Machine-learning estimates, not calculations

Within ML-estimated HSE06, a complex of Cl on a lattice site and Al on a lattice site in diamond-cubic germanium is found to have a binding energy for Fermi energy at mid-gap (isolated defects minus complex) of 1.29 eV.
Within surrogate HSE06, Ga on Y's site next to Te on O's site in cubic Y2O3 in Ia-3 (remark: shallow levels aren't counted) is found to have a (2+/0) level relative to the valence band maximum of 1.81 eV.
Mg on Al's site next to interstitial Cr in wurtzite AlN in P63mc was studied in surrogate HSE06, where its binding energy for (Mg<sub>Al</sub>–Cr<sub>i</sub>) (q = -1) from Mg<sub>Al</sub> (q = -1) + Cr<sub>i</sub> (q = 0) (isolated defects minus complex) equals 0.33 eV.
Within ML-estimated HSE06, Be on Si's site next to interstitial Li in alpha-quartz SiO2 in P3221 (remark: shallow levels aren't counted) is found to have a (+/0) level relative to the valence band maximum of 0.83 eV.